ML-r²SCAN with HSE06 band edges predicts that P on S's site in Cu3NbS4 (P-43m) (remark: further charges may be stable) has a transition level ε(0/−1) measured from the VBM of 0.98 eV.

ML-r²SCAN+rVV10 gives an isolated Ag impurity in carbon (P63/mmc) a heat of solution with respect to the pure elemental solute of 7.61 eV.

ML-r²SCAN gives La2InIO6 (C2/m) an effective hole mass of 1.94 m_0.

ML-HSE06 gives Sc4TeSe3 (Pmmm) a predicted energy band gap of 0.00 eV.

ML-r²SCAN+rVV10 with HSE06 band edges predicts that the AlGaN2(100) [wurtzite (11-20)]/BaO(100) interface has a valence band offset ΔEv (positive if lower in BaO) of 1.33 eV.

ML-r²SCAN+rVV10 gives a ZnP2(001)/CuAlTe2(110) junction (remark: this method failed a lab check) an ideal work of separation (W_sep) of 0.54 J/m2.

ML-HSE06 + SOC gives In0.4375Ga0.5625As/GaAs on In0.25Ga0.75As(001) (remark: this method failed a lab check) a conduction band offset ΔEc (positive if lower in In0.4375Ga0.5625As) of 0.27 eV.

ML-r²SCAN+U on a learned potential's paths predicts that Mg vacancy diffusion in Al2Mg2O5 (Cm) (ion charge: 2, path: the easiest) has an activation barrier for hopping of 1.17 eV.